ML estimates for known or invented materials:

crystal, symmetry, system, theory, remark, result
Cs2AgTaSe4, Fddd, "neutral vacancy on the Se sublattice (V_Se), Se-rich regime", ML-r2SCAN meta-GGA, -, formation energy E_f 3.18 eV
Cu (001)–Sr-terminated SrZrO3 (010) interface, -, -, ML-r²SCAN+rVV10, this method failed a lab check, W_sep 0.99 J/m^2
melt-quenched amorphous SiB0.261C0.913N2.174 (2.743 g/cm3), -, -, ML-r2SCAN meta-GGA, a learned potential made the glass, static dielectric constant ε0 7.7
MnCoSeS, P21, -, ML-r2SCAN meta-GGA, -, hole effective mass mp* 2.42 m_e
Ca3SeTe2, P-3m1, temperature: 300 K, ML-r²SCAN+rVV10, -, isotope-pure lattice thermal conductivity (LTC) 7.7 W/(m K)
(010) CaNd2In2O7 surface, Cc, -, ML-r2SCAN meta-GGA, 4f levels left out, ionization potential (IP) 5.74 eV
Ba2Zr7O16, R-3, F incorporated on the O sublattice (F_O), ML-HSE06 hybrid DFT, further charges may be stable, (0/+) CTL above the VBM 4.98 eV
AgCuS (010) [Cmcm] contacted by Ag3Sn (100) [Pmmn], -, -, ML-r²SCAN+rVV10 with HSE06 band edges, this method failed a lab check, Schottky barrier Φn 0.57 eV